# Machine-learning estimates for materials that may not exist (not calculations)

* non-crystalline Si-Al-Ge-O (cation ratio Si:Al:Ge = 42:31:27): ML-r2SCAN with HSE06's shift (remark: a learned potential made the glass; this method failed a lab check) estimated Tauc gap 5.28 eV
* non-crystalline Sc/Si-doped ZrO2 (18 cation % Sc and 6 cation % Si): ML-r2SCAN with HSE06's shift (remark: a learned potential made the glass; this method failed a lab check) estimated Tauc gap 5.17 eV
* non-crystalline tin-titanium-arsenic-selenium (27 at.% Sn, 8 at.% Ti, 27 at.% As and 38 at.% Se): ML-r2SCAN with HSE06's shift (remark: a learned potential made the glass; this method failed a lab check) estimated Tauc gap 0.85 eV
* non-crystalline Zr30.4La8.6O35.4N25.6: ML-r2SCAN with HSE06's shift (remark: a learned potential made the glass; this method failed a lab check) estimated Tauc gap 3.13 eV
* non-crystalline (Hf0.53Ti0.26Si0.21)O2: ML-r2SCAN with HSE06's shift (remark: a learned potential made the glass; this method failed a lab check) estimated Tauc gap 4.37 eV
* non-crystalline Si-Al-B-O (cation ratio Si:Al:B = 54:41:5): ML-r2SCAN with HSE06's shift (remark: a learned potential made the glass; this method failed a lab check) estimated Tauc gap 6.49 eV
* non-crystalline Zr-Na-Ge-O (cation ratio Zr:Na:Ge = 53:36:11): ML-r2SCAN with HSE06's shift (remark: a learned potential made the glass; this method failed a lab check) estimated Tauc gap 5.26 eV
* non-crystalline germanium-silicon-tellurium-sulfur (3 at.% Ge, 8 at.% Si, 47 at.% Te and 42 at.% S): ML-r2SCAN with HSE06's shift (remark: a learned potential made the glass; this method failed a lab check) estimated Tauc gap 0.76 eV
* non-crystalline Al25.5Ca10.5Si9.6O27.2N27.2: ML-r2SCAN with HSE06's shift (remark: a learned potential made the glass; this method failed a lab check) estimated Tauc gap 4.48 eV
* non-crystalline zinc-arsenic-antimony (29 at.% Zn, 44 at.% As and 27 at.% Sb): ML-r2SCAN with HSE06's shift (remark: a learned potential made the glass; this method failed a lab check) estimated Tauc gap 0.66 eV
* non-crystalline Ta-Zr-Ti-O (cation ratio Ta:Zr:Ti = 50:34:16): ML-r2SCAN with HSE06's shift (remark: a learned potential made the glass; this method failed a lab check) estimated Tauc gap 4.48 eV
* amorphous Sb69Fe18Te13: ML-r2SCAN with HSE06's shift (remark: a learned potential made the glass; this method failed a lab check) estimated Tauc gap 0.65 eV
* non-crystalline Si32.1B8O26.9N32.9: ML-r2SCAN with HSE06's shift (remark: a learned potential made the glass; this method failed a lab check) estimated Tauc gap 4.94 eV
* non-crystalline Si30.3Sr12.4O26.4N31: ML-r2SCAN with HSE06's shift (remark: a learned potential made the glass; this method failed a lab check) estimated Tauc gap 4.71 eV
* non-crystalline Al-Ti-Zr-Sr-O (cation ratio Al:Ti:Zr:Sr = 41:25:25:9): ML-r2SCAN with HSE06's shift (remark: a learned potential made the glass; this method failed a lab check) estimated Tauc gap 4.48 eV
* amorphous Ta82Pb18 oxide: ML-r2SCAN with HSE06's shift (remark: a learned potential made the glass; this method failed a lab check) estimated Tauc gap 4.41 eV
* amorphous Ge8Sb62Te14S16: ML-r2SCAN with HSE06's shift (remark: a learned potential made the glass; this method failed a lab check) estimated Tauc gap 0.32 eV
* non-crystalline germanium-tellurium-selenium (22 at.% Ge, 22 at.% Te and 56 at.% Se): ML-r2SCAN with HSE06's shift (remark: a learned potential made the glass; this method failed a lab check) estimated Tauc gap 1.29 eV
* non-crystalline Si32.9Zr7.6Ca1.7O8.1N49.7: ML-r2SCAN with HSE06's shift (remark: a learned potential made the glass; this method failed a lab check) estimated Tauc gap 3.51 eV
* non-crystalline lead-barium-tellurium (49 at.% Pb, 22 at.% Ba and 29 at.% Te): ML-r2SCAN with HSE06's shift (remark: a learned potential made the glass; this method failed a lab check) estimated Tauc gap 1.17 eV
* non-crystalline arsenic-antimony-tellurium (16 at.% As, 21 at.% Sb and 63 at.% Te): ML-r2SCAN with HSE06's shift (remark: a learned potential made the glass; this method failed a lab check) estimated Tauc gap 0.61 eV
* non-crystalline In/B-doped SiO2 (19 cation % In and 4 cation % B): ML-r2SCAN with HSE06's shift (remark: a learned potential made the glass; this method failed a lab check) estimated Tauc gap 4.79 eV
* non-crystalline arsenic-phosphorus-selenium (18 at.% As, 13 at.% P and 69 at.% Se): ML-r2SCAN with HSE06's shift (remark: a learned potential made the glass; this method failed a lab check) estimated Tauc gap 1.55 eV
* amorphous La73Co27 oxide: ML-r2SCAN with HSE06's shift (remark: a learned potential made the glass; this method failed a lab check) estimated Tauc gap 4.11 eV
* amorphous Si42Zn25Ta17Nb16 oxide: ML-r2SCAN with HSE06's shift (remark: a learned potential made the glass; this method failed a lab check) estimated Tauc gap 4.68 eV
* non-crystalline Si24.7B17.2O23.8N34.3: ML-r2SCAN with HSE06's shift (remark: a learned potential made the glass; this method failed a lab check) estimated Tauc gap 4.80 eV
* amorphous Ca39Sm38Ge23 oxide: ML-r2SCAN with HSE06's shift (remark: a learned potential made the glass; this method failed a lab check) estimated Tauc gap 4.81 eV
* non-crystalline Al-Zr-Nb-O (cation ratio Al:Zr:Nb = 62:30:8): ML-r2SCAN with HSE06's shift (remark: a learned potential made the glass; this method failed a lab check) estimated Tauc gap 4.64 eV
* non-crystalline B-Zn-Ti-P-O (cation ratio B:Zn:Ti:P = 59:19:16:6): ML-r2SCAN with HSE06's shift (remark: a learned potential made the glass; this method failed a lab check) estimated Tauc gap 4.49 eV
* non-crystalline bismuth-tin-tellurium (19 at.% Bi, 8 at.% Sn and 73 at.% Te): ML-r2SCAN with HSE06's shift (remark: a learned potential made the glass; this method failed a lab check) estimated Tauc gap 0.54 eV
* non-crystalline B-Si-Al-Zn-O (cation ratio B:Si:Al:Zn = 42:32:19:7): ML-r2SCAN with HSE06's shift (remark: a learned potential made the glass; this method failed a lab check) estimated Tauc gap 6.39 eV
* amorphous Al40Zr25Lu19La16 oxide: ML-r2SCAN with HSE06's shift (remark: a learned potential made the glass; this method failed a lab check) estimated Tauc gap 5.49 eV